Values estimated by a neural network for real and hypothetical materials:

ML-r²SCAN gives Al2FeNi10Bi2Sb2 [R3m, No. 160] a solar absorptivity of the opaque material of 37 %. ML-r²SCAN gives Ir3Al4Co2 [Immm, No. 71] a solar absorptivity of the opaque material of 45 %. ML-r²SCAN predicts that Ca4Sb2Pd3Pt9 [R3m, No. 160] has a solar absorptivity of the opaque material of 38 %. ML-r²SCAN gives Sc4PdCu2In [R-3m, No. 166] a solar absorptivity of the opaque material of 45 %. ML-r²SCAN gives Mg3InSi2Sn3Pt3Rh3 [I4/mmm, No. 139] a solar absorptivity of the opaque material of 40 %. ML-r2SCAN+rVV10 gives La4SnPS2 [P2/m] a solar absorptivity of the opaque material of 64 %. ML-r²SCAN predicts that Y5MgAl3 [P63/mcm, No. 193] has a solar absorptivity of the opaque material of 45 %. ML-r²SCAN gives Pd3Ag3Au2 [Pmmm, No. 47] a solar absorptivity of the opaque material of 35 %. ML-r²SCAN gives La2MnRhSi4 [Amm2, No. 38] a solar absorptivity of the opaque material of 47 %. ML-r²SCAN predicts that Ru5Ti [Cmmm] has a solar absorptivity of the opaque material of 27 %. ML-r²SCAN predicts that ScAl2In3 [P6/mmm, No. 191] has a solar absorptivity of the opaque material of 26 %. ML-r²SCAN predicts that MgPt6Al [P4/mmm, No. 123] has a solar absorptivity of the opaque material of 36 %.